monoclinic Te₄Ga₇ [No. 12] was studied in ML-r²SCAN, where its plasma energy equals 2.7 eV.
Within ML-r²SCAN, hexagonal ScRuGa [No. 189] is found to have an intraband plasma energy at the r2SCAN level of 2.9 eV.
hexagonal TaVGe [No. 189] was studied in ML-r²SCAN, where its plasma energy equals 2.0 eV.
rhombohedral TaTi₃Ir₆Rh₂ [No. 148] was studied in ML-r²SCAN, where its plasma energy equals 3.1 eV.
tetragonal La₄Zr₂Zn₉Si₂Pt₄ [No. 99] was studied in ML-r²SCAN, where its plasma energy equals 3.0 eV.
Ni21Sb5Te2As6 [P2/m] was studied in ML-r2SCAN+rVV10, where its plasma energy equals 3.2 eV.
trigonal CaY₂ScS₄ [No. 164] was studied in ML-r²SCAN, where its plasma energy equals 4.1 eV.
orthorhombic HfTi₂Ni [No. 71] was studied in ML-r²SCAN, where its plasma energy equals 3.6 eV.
Within ML-r²SCAN, hexagonal ZrAgSn [No. 189] is found to have a plasma energy of 2.0 eV.
Within ML-r²SCAN, monoclinic GaPr₂ [No. 12] is found to have a plasma energy of 2.4 eV.
orthorhombic La₄ScIn [No. 21] was studied in ML-r²SCAN, where its plasma energy equals 2.4 eV.
Within ML-r²SCAN, orthorhombic Ca₅Y₁₅Zn₆In₉Ga₄ [No. 38] is found to have a plasma energy of 1.7 eV.
Within ML-r²SCAN, cubic Fr₆Ti₄In₃Pb₃F₂₀ [No. 225] is found to have a plasma energy of 0.8 eV.
orthorhombic TlInSn₉Se₁₂ [No. 65] was studied in ML-r2SCAN+rVV10, where its plasma energy equals 1.4 eV.
Zr3Sr2Ni2 [C2/m] was studied in ML-r²SCAN, where its plasma energy equals 2.3 eV.
cubic Mn₄Zn₈Cu₃Au [No. 225] was studied in ML-r²SCAN, where its plasma energy equals 5.5 eV.
Within ML-r²SCAN, trigonal Ni₃Al₂ [No. 162] is found to have a plasma energy of 4.8 eV.
Within ML-r²SCAN, tetragonal AlPd₉Zn₂ [No. 123] is found to have a plasma energy of 4.9 eV.
HfRhAl5 [P4/mmm] was studied in ML-r²SCAN, where its plasma energy equals 5.3 eV.
Within ML-r²SCAN, trigonal V₆NiPt₃₆Rh₁₃ [No. 164] is found to have a plasma energy of 3.6 eV.
Within ML-r²SCAN, ZrRu4Ga8 [I4/mmm] is found to have a plasma energy of 3.8 eV.
Within ML-r²SCAN, tetragonal Ba₂NiPdN [No. 123] is found to have a plasma energy of 3.2 eV.
monoclinic Na₃PaPu₂S₆ [No. 12] was studied in ML-r²SCAN, where its plasma energy equals 0.5 eV.
monoclinic Ba₆GaI₅ [No. 12] was studied in ML-r2SCAN+rVV10, from the Fermi surface, where its direction-averaged plasma frequency equals 2.6 eV.